compound & space group & method & longitudinal piezoelectric d constant maximised over direction [pC/N] \\
\hline
Ga2CO & P-4m2, no. 115 & ML-r²SCAN & 3 \\
BeAl2TeSe3 & P1, no. 1 & ML-r2SCAN+rVV10 and r2SCAN & 2 \\
Sr3Ta6Ge4O26 & P-62m, no. 189 & ML-r²SCAN & 9 \\
chalcopyrite-type BeSiP2 & - & ML-r²SCAN & 1 \\
Sc2PO4(AsO4) & I-4m2, no. 119 & ML-r²SCAN & 2 \\
InAl4As5 & Imm2, no. 44 & ML-r2SCAN+rVV10 and r2SCAN & 1 \\
SrNiBi4N4O18 & Cmc21, no. 36 & ML-r²SCAN & 12 \\
ZnIn2TeSe3 & P1 & ML-r2SCAN+rVV10 and r2SCAN & 5 \\
CrCeTaO6 & P42nm, no. 102 & ML-r2SCAN+U and HSE06 & 3 \\
CaZr(AsO4)2 & I-4m2, no. 119 & ML-r²SCAN & 2 \\
NiCdV4O12 & P1, no. 1 & ML-r2SCAN+U and HSE06 & 3 \\
Ca4SbPO & I4mm, no. 107 & ML-r²SCAN & 8 \\
Zr3SnO8 & P-43m, no. 215 & ML-r²SCAN & 36 \\
MgGaON & Pca21 & ML-r²SCAN & 7 \\
Li4Be3Cu2Sn2GeS12 & I-4 & ML-r²SCAN & 2 \\
AlTe & P-6m2, no. 187 & ML-r2SCAN+rVV10 and r2SCAN & 1 \\
MgGaCrO4 & P4122 & ML-r2SCAN+U and HSE06 & 0 \\
ZnSn(SO4)3 & R3c, no. 161 & ML-r²SCAN & 3 \\
CaTi(SeO4)3 & R3c & ML-r²SCAN & 4 \\
YSc2Cr2C3O12 & R3, no. 146 & ML-r2SCAN+U and HSE06 & 5 \\
Fe4Cu6As5S15 & Cm, no. 8 & ML-r2SCAN+rVV10 and r2SCAN & 2 \\
ScYO3 & C2, no. 5 & ML-r²SCAN & 1 \\
O3P11 & Cm, no. 8 & ML-r²SCAN & 6 \\